Output of a DFT surrogate (not first-principles results).

Cr(110) in contact with SnO2(100) / ML-r2SCAN+rVV10 with HSE06 band edges / Schottky barrier to the conduction band: -0.54 eV
Ag(111) on LiYF4(112) (scheelite structure) / ML-r2SCAN+rVV10 with HSE06 band edges / Schottky barrier to the conduction band: 4.11 eV
Cu(111) in contact with CaWO4(001) / ML-r2SCAN+rVV10 with HSE06 band edges / Schottky barrier to the conduction band: 1.21 eV
Na(110) in contact with corundum-type In2O3(01−12) / ML-r2SCAN+rVV10 with HSE06 band edges / Schottky barrier to the conduction band: -0.60 eV
Sb(0001) in contact with Bi2O3(−101) / ML-r2SCAN+rVV10 with HSE06 band edges / Schottky barrier to the conduction band: 1.89 eV
Ca(111) in contact with LiF(001) / ML-r2SCAN+rVV10 with HSE06 band edges / Schottky barrier to the conduction band: 4.16 eV
Rh(111) on TeO2(101) (paratellurite structure) / ML-r2SCAN+rVV10 with HSE06 band edges / Schottky barrier to the conduction band: 1.91 eV
NiAl(110) in contact with MgF2(101) / ML-r2SCAN+rVV10 with HSE06 band edges / Schottky barrier to the conduction band: 3.02 eV